Estimates, from a fitted model

For each compound: ML-estimated bandgap [eV]; ML-estimated modulus of compression [gigapascals]; ML-estimated thermal conductivity [W/(cm K)]; ML-estimated enthalpy of formation [eV/atom]; ML-estimated atomic volume Ω [Å³]
LiYTe2, 1.91 33.1 0.0166 -1.49 28.6
BaMgGeSe$_4$ (Ama2), 2.52 30.5 0.0093 -1.29 28.9
SbGeBS$_4$, 2.27 20.5 0.0164 -0.43 22.9
Tl$_{0.8}$In$_{0.7}$Sn$_{0.3}$Se$_2$, 1.68 23.6 0.00431 -0.53 29.0
Cl2PdO2, 1.58 20.8 0.0415 -0.27 18.71
KNd2Ag3Te5, 1.22 36.8 0.0061 -1.02 30.5
Ag0.6Na3.4Co7P6O24, 3.59 78 0.0232 -2.14 11.53
ZnW$_{0.8}$Mo$_{0.2}$O$_4$, 3.39 141 0.0235 -2.08 11.45